Values estimated by a neural network for known or invented materials.

* lithium orthothioborate (Li3BS3) (Pnma), O incorporated on the S sublattice (OS): ML-r2SCAN with HSE06 band edges (remark: further charges may be stable) transition level above valence band (+1/0) 0.46 eV
* GdB6 on Ge(111): ML-r2SCAN with HSE06 band edges (remark: this method failed a lab check; 4f levels left out) electron barrier 0.45 eV
* Fm-3m Au(100) on R-3c ScBO3(10-14): ML-r2SCAN+rVV10 with HSE06 band edges (remark: this method failed a lab check) electron barrier 2.71 eV
* TaNi2/Ge(111) stack: ML-r²SCAN interface energy 0.69 J/m²
* Cs3K2Ti8O18 (C2/m): ML-r²SCAN shear modulus 26.0 GPa
* bilayer ScPSe4: ML-r2SCAN+rVV10 (remark: this method failed a lab check) work of separation 0.249 J/m²
* CaF2 (Pbcn), Li on Ca's site, in the growth that favours it most: ML-r2SCAN with HSE06 band edges (remark: further charges may be stable) formation energy with Fermi level in mid gap -1.24 eV
* orthorhombic SiB3(110) on tetragonal WB(112), fit 2: ML-r2SCAN+rVV10 (remark: this method failed a lab check) work of separation 3.35 J/m²
* SnC (R-3m), C migration by the vacancy mechanism, path: the easiest: ML-r2SCAN on a learned potential's paths migration barrier 2.21 eV
* silver titanate (Ag2TiO3) (Cmc21), (100) facet: ML-r²SCAN surface energy 0.49 J/m²
* LaSr4AsSe4(001) surface (I4/m): ML-r2SCAN+rVV10 ionization energy 3.86 eV
* Au9Sc (C2/m): ML-r²SCAN predicted band gap 0.00 eV
* film of Ag(001) on NaTaO3(120): ML-r2SCAN+rVV10 with HSE06 band edges electron barrier 0.04 eV
* LiTl2BiCl4 (P2/m): ML-r2SCAN+rVV10 electron effective mass 0.33 electron masses
* Rb2O3 (I41md): ML-r2SCAN+rVV10 mean linear thermal expansion at 300 K 31.7 ppm/K
* ordered NaLiPS3 (I4/m): ML-r²SCAN bulk modulus 23.8 GPa